Provenance: each value below was estimated by a machine-learned model emulating the named method, and none was calculated or measured. Some random noise has been added.

For a defect pair of N on the Ge site and In on the Si site in zinc-blende SiGe (ordered alloy structure), the binding energy (positive if they attract) (between neutral defects) at the ML-predicted HSE06 level of theory is 2.1 eV.
The ML-predicted HSE06 number for the pair binding energy (neutral defects, energy cost of separating the pair) of a substitutional silver dopant next to tantalum in an interstitial position in Ge is about 1.97 eV.
For a vacancy decorated with four N on adjacent substitutional sites in diamond cubic Si (Fd-3m) with the Ni_i defect attached, the neutral-interstitial binding energy at the ML-predicted HSE06 level of theory is 0.9 eV.
For the defect in germanium made by adding an interstitial C atom to the Be4V complex, the ML-predicted HSE06 incremental binding energy (separate cluster and interstitial minus the combined complex, all neutral) is about 3.14 eV.
If ML-predicted HSE06 is used for the Zr$_{Si}$-Ta$_{i}$ associate in zinc-blende Si$_{0.5}$Ge$_{0.5}$ (ordered mixed crystal), the resulting binding energy (neutral defects, positive = bound) is 1.1 eV.
Question: For diamond-cubic Ge (Fd-3m) containing the Co_i defect attached to a cluster of one C substituted next to a vacancy, what is the attachment energy (one extra neutral interstitial joining a neutral cluster, positive if bound) in ML-predicted HSE06? Answer: about 3.9 eV.
ML-predicted HSE06 pair binding energy (neutral defects, energy released on pairing) for substitutional vanadium complexed with a scandium interstitial in Si: 1.59 eV.
The ML-predicted HSE06 prediction for the total binding energy (neutral cluster relative to all its separate neutral parts, positive if bound) of a complex of one vacancy and one Sb and one Mg on adjoining lattice sites in Si-I is 3.97 eV.
Density functional theory with ML-predicted HSE06 puts the binding energy (positive if they attract) (between neutral defects) for Ca_Si–La_Si in Si at about 2.13 eV.
The short answer is that the ML-predicted HSE06 total binding energy (neutral cluster relative to all its separate neutral parts, positive if bound) for the vacancy-centred NP2V cluster in α-Ge is 4.4 eV.
Question: For a defect pair of the vanadium interstitial and the Mn interstitial in Si-I, what is the complex binding energy (positive = bound) for neutral pair from neutral constituents in ML-predicted HSE06? Answer: about 1.0 eV.
Our ML-predicted HSE06 estimate of the interstitial-to-cluster binding energy for the Nb interstitial held at a vacancy with one S on neighbouring lattice sites in diamond cubic Si (No. 227) (remark: all defects neutral) is 2.7 eV.
